ML-r2SCAN+rVV10 gives Ge₀.₃Se₀.₃Ag₀.₂₃Zn₀.₁₇ glass (remark: a learned potential made the glass) a density of 6.19 g/cm³.
ML-r2SCAN+rVV10 predicts that Hf₀.₈₆Mg₀.₁₄Ox glass (remark: a learned potential made the glass) has a density of 8.95 g/cm³.
ML-r2SCAN+rVV10 gives amorphous Si51In36Sn13 oxide (remark: a learned potential made the glass) a density of 4.42 g/cm³.
ML-r2SCAN+rVV10 gives amorphous Hf58B32Sc10 oxide (remark: a learned potential made the glass) a density of 7.04 g/cm³.
ML-r²SCAN predicts that amorphous Fe80O12Co8 (remark: a learned potential made the glass) has a density of 7.37 g/cm³.
ML-r²SCAN predicts that amorphous Ti41B40Ta19 (remark: a learned potential made the glass) has a density of 7.65 g/cm³.
ML-r2SCAN+rVV10 predicts that Si₀.₄₉Te₀.₄₁Se₀.₁ glass (remark: a learned potential made the glass) has a density of 3.92 g/cm³.
ML-r2SCAN+rVV10 gives indium-selenium glass (25 at.% In and 75 at.% Se) (remark: a learned potential made the glass) a density of 5.08 g/cm³.
ML-r2SCAN+rVV10 predicts that Y₀.₄₂Al₀.₃₈Hf₀.₂O₁.₆ glass (remark: a learned potential made the glass) has a density of 5.52 g/cm³.
ML-r2SCAN+rVV10 predicts that amorphous Co60Ti30Hf10 oxide (remark: a learned potential made the glass) has a density of 5.61 g/cm³.
ML-r²SCAN gives Fe₀.₅Y₀.₂₆Ga₀.₂₄ glass (remark: a learned potential made the glass) a density of 6.27 g/cm³.
ML-r2SCAN+rVV10 gives amorphous In47Al26Sn14Zn13 oxide (remark: a learned potential made the glass) a density of 5.87 g/cm³.
ML-r2SCAN+rVV10 gives Ge₀.₄₁S₀.₂₄Si₀.₂₁Sn₀.₁₄ glass (remark: a learned potential made the glass) a density of 4.31 g/cm³.
ML-r2SCAN+rVV10 gives boron silicon oxynitride glass (B₀.₅₁Si₀.₄₉O₀.₉₄₆N₀.₅₃₂) (remark: a learned potential made the glass) a density of 2.19 g/cm³.
ML-r2SCAN+rVV10 gives silicon tellurium zirconium yttrium oxynitride glass (Si₀.₅₂Te₀.₂₁Zr₀.₂Y₀.₀₇O₁.₅₂₈N₀.₂₉₁) (remark: a learned potential made the glass) a density of 3.94 g/cm³.
ML-r2SCAN+rVV10 gives Se₀.₈₂As₀.₁₈ glass (remark: a learned potential made the glass) a density of 4.29 g/cm³.